Estimates, from a fitted model

# ML-estimated volume per atom [Å³]; ML-estimated thermal expansion coefficient α [10⁻⁶/K]; ML-estimated heat conductivity [W/(cm K)]
Y$_{2}$O$_{3}$Si$_{2}$ is 15.77 9.1 0.079
Ba$_{5}$Ti$_{2}$IO$_{9}$ is 19.60 15.5 0.0132
CeSe2O6 is 15.52 16.4 0.0176
NaSb0.1C0.9 is 19.08 32.5 0.0230
YRu$_{2}$ is 17.71 9.0 0.138
Na$_{4}$CdSb$_{2}$ (space group R$\bar{3}$m, rhombohedral) is 31.9 26.6 0.0140
Rb$_{3}$O$_{4}$ is 21.1 34.7 0.0091
Ba$_{3}$Sb$_{6}$Ge$_{3.88}$Si$_{0.12}$O$_{26}$ is 14.51 6.9 0.0387
Y$_{7}$C$_{2}$Br$_{12}$N is 27.7 19.7 0.0120
Sb$_{2}$Br$_{5}$F$_{4}$ is 27.7 28.6 0.0094
Cs$_{2}$Pd(FCl$_{2}$)$_{2}$ is 27.4 41.0 0.0070
EuSeF is 19.62 14.6 0.0218
GaAu$_{2}$Cd is 18.03 20.2 0.432
Pd$_{0.6}$Zn$_{0.4}$In$_{2}$O$_{4}$ is 12.47 7.9 0.058
BaGaIn is 31.5 16.8 0.051
Zn$_{3}$Ge$_{2}$Os$_{2}$ (space group Pnma, orthorhombic) is 15.30 11.4 0.068
SrAsH$_{10}$Te$_{3}$O$_{5}$ is 14.60 22.3 0.0113
K6Se2BrO8F is 19.31 36.6 0.0087
PrZn0.8Mg0.2SbO is 20.8 13.5 0.0175
CdBrCl is 26.8 25.5 0.0128
B$_{1.9}$Bi$_{0.1}$Fe$_{0.01}$Mn$_{0.98}$O$_{6}$Sc$_{0.04}$Sn$_{0.97}$ is 10.27 6.9 0.064
MgH6C3I2N2 is 16.16 23.9 0.0184
Si$_{2}$H$_{6}$Cl$_{4}$O$_{3}$ is 16.56 30.3 0.0169
TbOs$_{4}$Sb$_{12}$ is 23.3 9.4 0.0258
Li$_{2}$GdO$_{2}$F is 10.98 17.4 0.0249
Dy$_{5}$Cu$_{3}$O$_{7}$Se$_{6}$ is 16.73 12.3 0.060
Ba$_{3}$In$_{5}$SiBrO$_{12}$ is 16.06 12.1 0.0159
CeAs2S3 is 23.6 13.2 0.0130
BaAl$_{2}$Sb$_{2}$ is 30.2 12.5 0.056
V$_{0.92}$Sn$_{0.08}$OCl is 16.97 14.6 0.0428
SnFeCl6 is 25.3 25.5 0.0112
Ca5Cu3 (space group I4/mcm) is 28.1 23.0 0.390